Estimates from a network trained on simulations (not simulated directly):

ML-r²SCAN gives YSnAsOs4 in C2/m, #12 a current spin polarization of 12 %.